cubic Ru₃Be₁₇ in Im3̄, (110) slab
functional: ML-r²SCAN
work function: 4.7 eV

hexagonal CuSb₂Pt₁₇Rh₂ in P6₃/mmc, (112̄4) slab
functional: ML-r²SCAN
work function: 5.2 eV

rhombohedral Ca₂IrPt₃ in R3̄m, (022̄1) slab
functional: ML-r²SCAN
work function: 3.7 eV

cubic ErTi₂Ge in Pm3̄n, (111) slab
functional: ML-r²SCAN
work function: 3.5 eV